Estimated by a model fitted to DFT

film of L10 MnPt(110) on hexagonal MoSe2(0001) by estimated r2SCAN+rVV10 (remark: this method failed a lab check: work of separation) -> work per unit area to separate the interface into two free surfaces 1 J/m^2
film of cubic MgTe2(110) on perovskite KMgH3(110) by estimated r2SCAN+rVV10 -> work per unit area to separate the interface into two free surfaces 0.7 J/m^2
P63/mmc MoS2(0001) on I23 Bi12SiO20(110) by estimated r2SCAN+rVV10 -> work per unit area to separate the interface into two free surfaces 0.3 J/m^2
film of cubic Ca(110) on orthorhombic LaRh(010) by estimated r2SCAN+rVV10 -> work per unit area to separate the interface into two free surfaces 1.2 J/m^2
film of hexagonal WN(10-10) on orthorhombic RuB2(001) by estimated r2SCAN+rVV10 -> work per unit area to separate the interface into two free surfaces 2.4 J/m^2
Pm-3m TmIn3(110) on R3m Sb2TeSe2(0001) by estimated r2SCAN+rVV10 (remark: this method failed a lab check: work of separation) -> work per unit area to separate the interface into two free surfaces 1 J/m^2
Fm-3m NiSi2(111) on P4/mmm FeNi(101) by estimated r2SCAN+rVV10 -> work per unit area to separate the interface into two free surfaces 3.5 J/m^2
film of tetragonal HgCdTe2(001) [zincblende (100)] on tetragonal BPO4(100) by estimated r2SCAN+rVV10 -> work per unit area to separate the interface into two free surfaces 0.2 J/m^2
ScPO4(100) with an Ir(001) overlayer by estimated r2SCAN+rVV10 (remark: this method failed a lab check: a work of adhesion's change between two substrates) -> reversible work per unit area to separate the interface into two free surfaces 0.9 J/m^2
film of hexagonal TaSi2(0001) on orthorhombic Cu3Sn(100) by estimated r2SCAN+rVV10 -> work per unit area to separate the interface into two free surfaces 2.9 J/m^2
film of α-Ti3AlC2(0001) on cubic SrTl(111) by estimated r2SCAN+rVV10 -> work per unit area to separate the interface into two free surfaces 2.2 J/m^2
film of trigonal CaMg2N2(0001) on rhombohedral KLaTe2(0001) by estimated r2SCAN+rVV10 -> work per unit area to separate the interface into two free surfaces 0.3 J/m^2
P213 FeSi(110) on P-4m2 InGaSb2(100) [zincblende (110)] by estimated r2SCAN+rVV10 -> work per unit area to separate the interface into two free surfaces 2.1 J/m^2
P21/m TaSe3(001) on Pm-3m MgPd(100) by estimated r2SCAN+rVV10 -> work per unit area to separate the interface into two free surfaces 1.6 J/m^2
film of orthorhombic Ru5Si3(100) on cubic ThN(111) by estimated r2SCAN+rVV10 -> work per unit area to separate the interface into two free surfaces 4.5 J/m^2
film of hexagonal Pt2B(10-10) on marcasite-type CuSe2(010) by estimated r2SCAN+rVV10 -> work per unit area to separate the interface into two free surfaces 1.2 J/m^2
film of tetragonal HfO2(101) on rhombohedral RbLaO2(0001) by estimated r2SCAN+rVV10 -> work per unit area to separate the interface into two free surfaces 0.3 J/m^2
film of zinc-blende BeTe(100) on tetragonal CdSnP2(100) by estimated r2SCAN+rVV10 -> work per unit area to separate the interface into two free surfaces 0.8 J/m^2
film of orthorhombic HfTe5(010) on AlB2-type YSi2(10-11) by estimated r2SCAN+rVV10 -> work per unit area to separate the interface into two free surfaces 0.5 J/m^2
P63/mmc Pm(0001) on Pmmn Ag3Sn(001) by estimated r2SCAN+rVV10 -> work per unit area to separate the interface into two free surfaces 2.4 J/m^2
film of orthorhombic Pt3Ge2(100) on hexagonal PbI2(0001) [4H polytype] by estimated r2SCAN+rVV10 (remark: this method failed a lab check: work of separation) -> work per unit area to separate the interface into two free surfaces 0.6 J/m^2
Pm-3m PrCd(111) on Pm-3m MgAg(100) by estimated r2SCAN+rVV10 -> work per unit area to separate the interface into two free surfaces 1.9 J/m^2
film of rhombohedral RbSmS2(10-14) on monoclinic Te2O5(100) by estimated r2SCAN+rVV10 -> work per unit area to separate the interface into two free surfaces 1 J/m^2
film of bcc Ra(110) on CsCl-type TbZn(110) by estimated r2SCAN+rVV10 -> work per unit area to separate the interface into two free surfaces 1.4 J/m^2
Ta(110) on W-ended WC(0001) (tungsten carbide structure) by estimated r2SCAN+rVV10 (remark: this method has passed no lab check, and failed one on pairs that react) -> reversible work per unit area to separate the interface into two free surfaces 5.6 J/m^2
film of hexagonal Ho(10-10) on tetragonal Zr2Si(101) by estimated r2SCAN+rVV10 -> work per unit area to separate the interface into two free surfaces 2.8 J/m^2
film of tetragonal ZrH2(101) on hexagonal Ti(10-10) by estimated r2SCAN+rVV10 -> work per unit area to separate the interface into two free surfaces 3.2 J/m^2
film of hcp Os(10-11) on tetragonal Ti3Ge(101) by estimated r2SCAN+rVV10 -> work per unit area to separate the interface into two free surfaces 5.6 J/m^2
P-6m2 NbN(10-11) on P63/mmc Mg(0001) by estimated r2SCAN+rVV10 -> work per unit area to separate the interface into two free surfaces 2.3 J/m^2
Pm-3m Ca3SnO(110) on Cmcm TlI(010) by estimated r2SCAN+rVV10 -> work per unit area to separate the interface into two free surfaces 0.7 J/m^2
film of pyrochlore Ca2Ta2O7(110) on cubic LiI(110) by estimated r2SCAN+rVV10 -> work per unit area to separate the interface into two free surfaces 0.5 J/m^2
film of orthorhombic Pd7Se4(010) on monoclinic Nb2Se(001) by estimated r2SCAN+rVV10 -> work per unit area to separate the interface into two free surfaces 1.7 J/m^2